Machine-learning estimates (not calculations).

[an ML model of a dielectric-dependent hybrid + SOC] β-Ga₁.₅In₀.₅O₃–β-Ga₁.₇₅In₀.₂₅O₃ heterointerface on β-AlGaO₃(2̄01) (remark: this method failed a lab check): hole barrier from the first layer into the second = 0.20 eV
[ML-r²SCAN] BaHfN₂ (R3̄m), (101̄7) surface plane: work function = 1.86 eV
[an ML model of a learned potential] amorphous Sb94Al6 oxide: density = 4.33 g/cm³
[ML-r²SCAN] KYMg₂Se₄ (P3̄m1), (Mg_Y + Y_Mg) defect complex, charge: 0: energy to exchange two nearby atoms = 0.64 eV
[ML-r2SCAN with HSE06 band edges] LiSrLaS₃ (Pnma), Sr-on-Li antisite defect (Sr_Li) (remark: further charges may be stable): transition level above valence band (0/-1) = 3.11 eV
[ML-r²SCAN] HfRu2In2 (I4/mmm): formation energy = -0.34 eV per atom
[ML-HSE06 + SOC] Al0.5625Ga0.4375As0.1875Sb0.8125/In0.625Al0.375As0.875Sb0.125 on InP(001) (remark: this method failed a lab check): hole barrier from the first layer into the second = 0.45 eV
[ML-r²SCAN] BaAlF5 (P212121): static dielectric constant = 8.1
[ML-r2SCAN with HSE06's shift] a-Hf₀.₉₆Nb₀.₀₄Ox (remark: a learned potential made the glass; this method failed a lab check): predicted Tauc gap = 4.79 eV
[ML-r²SCAN] Ag3BO4 (P21/c), (102) surface: surface energy = 0.58 J/m²
[ML-r²SCAN] RaZnPF (I4/mcm): static dielectric constant = 17.1
[ML-r2SCAN+rVV10] Ibam Na3AgO2(001) on Cmc21 Bi2GeO5(110) (remark: this method failed a lab check): work of separation = 1.27 J/m²
[ML-r2SCAN with HSE06's shift] amorphous Ta97Sn3 oxide (remark: a learned potential made the glass; this method failed a lab check): predicted Tauc gap = 4.62 eV
[ML-r²SCAN] HgBe₄Te₅ (I4̄m2): electronic permittivity = 7.88
[ML-r2SCAN+D3] a-S₀.₄₆Sb₀.₂₆Ge₀.₁₅Si₀.₁₃ (remark: a learned potential made the glass): formation energy = -0.29 eV/atom
[ML-r²SCAN] amorphous SiO₂/HfO₂ stack with an oxide layer whose cations are 50% vanadium and 50% strontium (remark: a learned potential made the glass; this method failed a lab check; the HfO2 is largely crystalline): threshold shift = -0.637 V
[ML-r²SCAN] interface between Ta₃Ir and amorphous ZrO₂ (remark: a learned potential made the glass; this method failed a lab check): effective work function = 3.95 eV
[ML-r2SCAN with HSE06 band edges] CuS on Si (110) (remark: this method failed a lab check): electron barrier = 0.39 eV
[an ML model of a dielectric-dependent hybrid + SOC] PbSnO₃–SrSn₀.₅Hf₀.₅O₃ heterointerface on Ca₀.₅Pb₀.₅HfO₃(001) (remark: this method failed a lab check): electron barrier from the first layer into the second = 2.65 eV
[ML-r²SCAN] K3Zr(OH)Se3·H2O (P-1): electronic permittivity = 3.72
[ML-r2SCAN with HSE06's shift] amorphous zinc aluminum oxynitride (Zn₀.₆₅Al₀.₃₅O₀.₉₇₅N₀.₁₃₃) (remark: a learned potential made the glass; this method failed a lab check): predicted Tauc gap = 2.87 eV
[ML-HSE06 + SOC] InP/Hg0.25Cd0.1875Mg0.5625S0.75Te0.25 on InP(001) (remark: this method failed a lab check): electron barrier from the first layer into the second = 0.02 eV
[ML-r2SCAN+rVV10] Cr₃Sc₂ (I4/mmm), (100) surface plane: surface energy = 1.67 J/m²
[ML-r²SCAN] Rh₃B (Cmcm): plasma frequency = 4.76 eV
[ML-r2SCAN with HSE06's shift] a-Se₀.₄₉Si₀.₃₄Sb₀.₁₇ (remark: a learned potential made the glass; this method failed a lab check): predicted Tauc gap = 1.46 eV
[ML-HSE] MgBe₇S₈ (C2), In atom occupying a S lattice site (In_S) (remark: further charges may be stable): transition level above valence band (0/-1) = 3.16 eV
[ML-r²SCAN] amorphous hafnium titanium boron oxynitride (Hf₀.₇₇Ti₀.₂B₀.₀₃O₁.₀₃₄N₀.₆₃₄) (remark: a learned potential made the glass): static dielectric constant = 25.0
[ML-r2SCAN+rVV10 with HSE06 band edges] Rh(111) on LaGaO3(010) (orthorhombic perovskite structure): electron barrier = 3.08 eV
[ML-r2SCAN+rVV10 with HSE06 band edges] anti-K2NiF4-type Ca₄P₂O (001) on tetragonal Sr₂TiO₄ (110): valence offset (film less substrate) = 2.76 eV
[ML-r²SCAN] HoPd₅As (P4/mmm): bulk modulus = 149 GPa
[ML-r²SCAN] Er₃Ni₆Al₂ (Im3̄m), (110) surface plane: surface energy = 1.68 J/m²
[ML-r2SCAN with HSE06 band edges] VH₂ on Si (001), with interfacial Pd (remark: this method failed a lab check): electron barrier = 0.49 eV